However they are worded, all statements below give machine-learned estimates of the named method's results, not calculations or measurements. Some random noise has been added.

Within ML-r2SCAN, the segregation energy per atom (most stable interface position minus a position inside the semiconductor) for one Be atom in place of a host Ge atom at the interface of Ge(001) with an overlayer of YSn3 (remark: an idealized interface) comes to -0.5 eV.
ML-HSE06 | the nearest-neighbour configuration of the S interstitial and one Si atom in place of a host As atom in zinc-blende BAs | pair binding energy (energy of the isolated neutral defects minus that of the neutral pair) | 1.7 eV
We consider a complex of the Y_Ge substitutional defect and substitutional Ni on the Ge site at nearest-neighbour separation in SiGe (F-43m), for which the ML-HSE06 defect binding energy (pair and separate parts all uncharged, positive means bound) is 1.2 eV.
System: one Cr atom in an interstitial position at the plane of contact between Bi and Si(001) (remark: an idealized interface); functional: ML-r2SCAN; energy of segregation (dopant at the optimal interface site minus dopant in the semiconductor): -0.43 eV.
Method: ML-HSE06; property: pair binding energy; structure: S at a site normally held by N immediately neighbouring the B interstitial in Si3N4 (P63/m) (remark: all defects neutral); value: 0.68 eV.
The ML-r2SCAN minimum segregation energy (interface minus semiconductor interior, at the most favourable site) for TaRu (relaxed from COD 1523017) on Ge(001) with Ti at an interstitial site at the interface (remark: an idealized interface) is -1.9 eV.
For reference, the ML-HSE06 defect binding energy (pair and separate parts all uncharged, positive means bound) for the nearest-neighbour configuration of Cd on the Zr sublattice and F substituting for O in monoclinic ZrO2 is 4.47 eV.
The ML-HSE06 number for the neutral-pair binding energy (positive when the pair is more stable than its separate neutral parts) of a pair of adjacent defects in Si comprising interstitial Zr and Li at a site normally held by Si is about 2.68 eV.
In the ML-HSE06 description of the Ag_W substitutional defect paired with a vacant S site at nearest-neighbour distance in bulk 2H-WS2, the defect binding energy (pair and separate parts all uncharged, positive means bound) is about 1.5 eV.
When an interface holding 1/3 ML of Ti between Nb(110) and CrB-type NbB(111) (remark: not checked against measurements) is treated with ML-r2SCAN, the relaxed film-substrate work of separation is 3.26 J/m².
System: the first-neighbour pair formed by Ag on the Si sublattice and Ta at an interstitial site in SiGe, ordered as zinc blende (the real alloy is random) (remark: all defects neutral); functional: ML-HSE06; pairwise binding energy: about 2.02 eV.
The entry for an extra W atom between lattice sites and a single Ti interstitial on neighbouring sites in Ge records the ML-HSE06 neutral binding energy (referenced to the two isolated neutral defects, positive if pairing is favoured) as about 1.65 eV.
